Estimates, from a fitted model

For each compound: ML-estimated fundamental gap [eV]; ML-estimated microhardness [GPa]
Sr3Bi2TeO9: 2.56 5.1
Cs3Cr2S6F3: 1.70 1.67
Cu3NbS2.8Se1.2: 2.35 3.46
Sr0.2Ba0.8RbAsO4 [Pnma]: 5.34 2.39
Cs0.95K0.05: 3.39 0.181
Ga0.3Al0.7BiTeO6: 3.57 8.1
HAsO3: 4.97 3.42
Sc0.98In0.02CuCa0.05O2: 3.93 5.8
BaLa2Se5O14: 4.75 2.99
CrGeSe3: 0.99 2.79
Al0.11In0.89P: 1.63 4.88
AsNdSn2S6: 1.73 1.91
Mn0.16ZnCu2Sn0.84S4: 1.57 3.04
Hf0.3Ti0.7Zr3O8: 3.89 9.8
PbIrO4: 0.46 4.42
Rb6Al4O9: 5.38 4.07
As0.2Ge0.8: 0.56 4.84
Ga0.93Sb1.07Se0.3: 0.67 3.50
AgCd2AlSe4: 1.86 1.59
GaP7Rb10Si2: 1.46 1.87
Al0.95B0.05P: 2.40 7.4
Hf3PdSe2N3Cl9: 1.96 1.73
AgTe2 [C2/c]: 0.40 1.39
CdH2 [R-3m]: 3.42 1.33